Task: estimate the ML-r2SCAN and r2SCAN+rVV10 result for Bi₂Te₃ (dibismuth tritelluride) (C2/m).
Answer: εs 63.0

Task: estimate the ML-r2SCAN+rVV10 result for a titanium hydride (101)/trigonal silica(101̄1) stack, fit 2 (remark: this method failed a lab check).
Answer: ideal work of separation 2.06 J m⁻²

Q: What does ML-r²SCAN give for the (001) surface of BaInH₅ (Pmn2₁)?
A: The ionisation energy is 5.46 eV.

Q: What does ML-r²SCAN give for K₂Mo₃O₁₀ (dipotassium trimolybdate) (P2₁/c)?
A: The estimated Eg is 3.36 eV.

Q: What does ML-r²SCAN give for the (01-1) surface of C13H20Br2N4Ni (P-1)?
A: The ionisation energy is 5.03 eV.

Task: estimate the ML-r²SCAN result for Zn3BeSe4 (P-43m).
Answer: direction-averaged phonon thermal conductivity of the isotopically pure crystal at 300 K from the Boltzmann transport equation with r2SCAN 16.2 W m-1 K-1

Q: What does ML-r²SCAN give for Cd₃ZnS₄ (P4̄3m)?
A: The mh* is 0.90 m0.

Task: estimate the ML-r²SCAN result for Li dissolved in Al at 550 K.
Answer: intergranular segregation free energy -0.22 eV

Q: What does ML-r2SCAN+rVV10 give for non-crystalline B₀.₆La₀.₄O₁.₅ (remark: a learned potential made the glass)?
A: The Young's modulus E is 68 GPa.

Task: estimate the ML-r2SCAN+rVV10 result for K₂Be₂Ag₂I₇Br (P2₁/m).
Answer: mh* 1.70 m0

Q: What does ML-r2SCAN+rVV10 give for non-crystalline SiO₂-B₂O₃-ZnO (13.5 mol% ZnO and 12.4 mol% B₂O₃, balance SiO₂) (remark: a learned potential made the glass)?
A: The formation energy relative to the pure elements is -2.74 eV per atom.

Task: estimate the ML-r²SCAN result for Ca₂BeP₂ (Ibam).
Answer: shear modulus μ 42.0 GPa